Estimates for ideal, clean interfaces

Task: estimate the ML-estimated r²SCAN+rVV10 result for the trigonal CaMg₂Bi₂(0001)/trigonal HfSe₂(0001) interface.
Answer: W_sep 0.39 J m⁻²

Task: estimate the ML-estimated r²SCAN+rVV10 result for the rhombohedral Bi(011̄2)/tetragonal Hf₂Ge(211) interface.
Answer: W_sep 1.82 J m⁻²

Q: What does ML-estimated r²SCAN+rVV10 give for Pm-3m TmAu(110) on Pm-3m ScRh3(110)?
A: The W_sep is 3.76 J m⁻².

Q: What does ML-estimated r²SCAN+rVV10 give for the antiperovskite Ti₃AlN(111)/C15 YNi₂(110) interface?
A: The W_sep is 4.05 J m⁻².

Task: estimate the ML-estimated r²SCAN+rVV10 result for P42/mnm V8N(110) on P63mc InN(10-10) (remark: this method failed a lab check: work of separation).
Answer: W_sep 3.47 J m⁻²

Task: estimate the ML-estimated r²SCAN+rVV10 result for the cubic ThN(100)/orthorhombic CaTiO₃(010) interface (remark: this method failed a lab check: work of separation).
Answer: W_sep 2.01 J m⁻²

Q: What does ML-estimated r²SCAN+rVV10 give for the ferroelectric orthorhombic HfO₂(110)/cubic Cs₂TeCl₆(110) interface?
A: The W_sep is 0.41 J m⁻².

Q: What does ML-estimated r²SCAN+rVV10 give for the L12 NbRh₃(110)/orthorhombic SiS₂(010) interface (remark: this method failed a lab check: work of separation)?
A: The W_sep is 1.73 J m⁻².

Q: What does ML-estimated r²SCAN+rVV10 give for the FeB-type ZrGe(010)/tetragonal K₂HgO₂(001) interface (remark: this method failed a lab check: work of separation)?
A: The W_sep is 0.46 J m⁻².

Task: estimate the ML-estimated r²SCAN+rVV10 result for P63/mmc MnAs(10-10) on I41/a SrWO4(001) (remark: this method failed a lab check: work of separation).
Answer: W_sep 0.47 J m⁻²

Task: estimate the ML-estimated r²SCAN+rVV10 result for the β′-TaRu(101)/Td-WTe₂(001) interface.
Answer: W_sep 1.54 J m⁻²

Task: estimate the ML-estimated r²SCAN+rVV10 result for TiAl(101) deposited on sinoite-type Si₂N₂O(010) (remark: this method failed its lab check).
Answer: W_sep 2.57 J m⁻²

Q: What does ML-estimated r²SCAN+rVV10 give for Fm-3m PbS(100) on Fm-3m HfO2(111)?
A: The W_sep is 0.54 J m⁻².

Task: estimate the ML-estimated r²SCAN+rVV10 result for Fm-3m LaMg3(111) on P63mc AlN(0001)A (remark: this method failed a lab check: work of separation).
Answer: W_sep 3.34 J m⁻²

Task: estimate the ML-estimated r²SCAN+rVV10 result for the hexagonal Hf₅Si₃(0001)/1T-PtTe₂(0001) interface.
Answer: W_sep 2.19 J m⁻²

Task: estimate the ML-estimated r²SCAN+rVV10 result for the orthorhombic Ti₉Se₂(100)/cubic LaMg₂(110) interface.
Answer: W_sep 2.33 J m⁻²